Machine-learning estimates for materials that may not exist.

Calculations on sulfur in gold at 750 K with ML-r2SCAN yield a grain boundary segregation free energy of -0.7 eV.

With ML-r2SCAN, we obtain for HfGe [I41/amd, No. 141] an intrinsic resistivity at 300 K of 36 μΩ cm.

Calculations on the (011) face of Ca2PdP3 [P21/c, No. 14] with ML-r2SCAN yield a γ_surf of 0.8 J m⁻².

With ML-r2SCAN+rVV10, we obtain for monolayer PbI2 on Os(10-10) a work per unit area to rigidly separate the interface of 0.8 J m⁻².

Calculations on a Sc-on-Mg substitution in MgCO3 [R-3c, No. 167] with ML-DD-RSH-CAM (remark: further charges may be stable) yield a transition level ε(+1/0) measured from the VBM of 7.5 eV.

Calculations on Ni3Nb on amorphous ZrO2 with 4.5 O/nm² between them with ML-r2SCAN (remark: a learned potential made the glass; this method failed a lab check) yield an effective work function (EWF) of 4.4 eV.

Calculations on the SrTiO3(110)/SrZnO2(001) interface with ML-r2SCAN+rVV10 with HSE06 band edges yield a VBM of SrTiO3 relative to SrZnO2 of -0.1 eV.

With ML-r2SCAN, we obtain for Pr4CoSn8 [Pmm2, No. 25] (remark: 4f levels left out) a predicted bandgap of 0.0 eV.